Estimated by a model fitted to DFT

At the surrogate r2SCAN+rVV10 level, the Mo3Te4(01-12) (R-3)/Li2S(111) (Fm-3m) interface (remark: this method failed a lab check: work of separation) shows an interface separation energy of 0.26 J m⁻².
At the surrogate r2SCAN+rVV10 level, the TiB(001) (Pnma)/PbS(110) (Fm-3m) interface (remark: this method failed a lab check: work of separation) shows an interface separation energy of 2.42 J m⁻².
At the surrogate r2SCAN+rVV10 level, P-6m2 LiPd(10-10) on P63/mmc MoSe2(0001) (remark: this method failed a lab check: work of separation) shows an interface separation energy of 1.28 J m⁻².
According to surrogate r2SCAN+rVV10, the Au(100) (Fm-3m)/Y2C3(100) (I-43d) interface has an interface separation energy of 2.46 J m⁻².
At the surrogate r2SCAN+rVV10 level, the Ta(110) (Im-3m)/PdS(101) (P42/m) interface (remark: this method failed a lab check: work of separation) shows an interface separation energy of 3.97 J m⁻².
According to surrogate r2SCAN+rVV10, I-42d CuBSe2(101) on Pnma Sr2Sn(100) has an interface separation energy of 1.52 J m⁻².
According to surrogate r2SCAN+rVV10, P-3m1 Ag2BaS2(10-11) on Pa-3 RuSe2(100) has an interface separation energy of 0.6 J m⁻².
At the surrogate r2SCAN+rVV10 level, the YNiSb(110) (F-43m)/Sr2B2O5(001) (P21/c) interface shows an interface separation energy of 1.01 J m⁻².
At the surrogate r2SCAN+rVV10 level, the LaZn5(11-21) (P6/mmm)/ZrO2(11-1) (P21/c) interface (remark: this method failed a lab check: work of separation) shows an interface separation energy of 1.17 J m⁻².
According to surrogate r2SCAN+rVV10, the ZrSe2(0001) (P-3m1)/Ag2MoO4(111) (Fd-3m) interface has an interface separation energy of 0.51 J m⁻².
At the surrogate r2SCAN+rVV10 level, the In(001) (I4/mmm)/CaTi2O4(001) (Cmcm) interface shows an interface separation energy of 1.18 J m⁻².
At the surrogate r2SCAN+rVV10 level, the RhSi(100) (P213)/CuAu3(110) (Pm-3m) interface shows an interface separation energy of 2.55 J m⁻².
According to surrogate r2SCAN+rVV10, Pm-3m SrHg(110) on Immm K2PtS2(011) (remark: this method failed a lab check: work of separation) has an interface separation energy of 0.54 J m⁻².
According to surrogate r2SCAN+rVV10, the PdCu3(100) (Pm-3m)/RuS2(100) (Pa-3) interface (remark: this method failed a lab check: work of separation) has an interface separation energy of 2.04 J m⁻².
According to surrogate r2SCAN+rVV10, the Hf3Al3C5(0001) (P63/mmc)/GaAs(100) (F-43m) interface (remark: this method failed a lab check: work of separation) has an interface separation energy of 2.22 J m⁻².
At the surrogate r2SCAN+rVV10 level, Cu(111) on TaN(10−10) (tungsten carbide structure) (remark: this method has passed no lab check, and failed one on pairs that react) shows a work of interfacial separation per unit area of 1.94 J m⁻².